Zn₃Ti₅ScZr₆N₅ in P1, #1 by ML-r²SCAN => ε2 at 1.25 eV excluding the intraband (Drude) term 28.9
Al₃Mg₁₀Ba₆Si₅ in C2, #5 by ML-r²SCAN => ε2 at 1.25 eV excluding the intraband (Drude) term 20.5
AuRu₅Zr₆ in Immm, #71 by ML-r²SCAN => ε2 at 1.25 eV excluding the intraband (Drude) term 29.0
Co2Al2Sn in Immm by ML-r²SCAN => ε2 at 1.25 eV excluding the intraband (Drude) term 18.6
CuPd₄Sr₅ in P4/mmm, #123 by ML-r²SCAN => ε2 at 1.25 eV excluding the intraband (Drude) term 32.8
Ca2Co3Pd in P42mc by ML-r²SCAN => ε2 at 1.25 eV excluding the intraband (Drude) term 27.8
Si₄CoP in I422, #97 by ML-r²SCAN => ε2 at 1.25 eV excluding the intraband (Drude) term 17.2
Hf3Zr27GaSi5Mo9 in Cmcm by ML-r²SCAN => ε2 at 1.25 eV excluding the intraband (Drude) term 37.8
Sc3V6C8 in Cc by ML-r²SCAN => ε2 at 1.25 eV excluding the intraband (Drude) term 24.8
Au₂AgTa₂S₂ in P3m1, #156 by ML-r2SCAN+rVV10 => ε2 at 1.25 eV excluding the intraband (Drude) term 21.8
GaPt₅Mn₄ in P4/mmm, #123 by ML-r²SCAN => ε2 at 1.25 eV excluding the intraband (Drude) term 33.6
Ni₁₆Cr₆Si₇ in I4/mmm, #139 by ML-r²SCAN => ε2 at 1.25 eV excluding the intraband (Drude) term 38.3
RuAu₇ in Im-3m, #229 by ML-r²SCAN => ε2 at 1.25 eV excluding the intraband (Drude) term 41.9
TaTiB₄ in R-3, #148 by ML-r²SCAN => ε2 at 1.25 eV excluding the intraband (Drude) term 24.7
Ga₂Ni₂Ba in P2₁/c, #14 by ML-r²SCAN => ε2 at 1.25 eV excluding the intraband (Drude) term 25.7
Zn₃Rh₂Ti₃ in P-62m, #189 by ML-r²SCAN => ε2 at 1.25 eV excluding the intraband (Drude) term 37.8